HfOBr2 in Immm | ML-r2SCAN+rVV10 | effective mass of electrons: 0.7 m0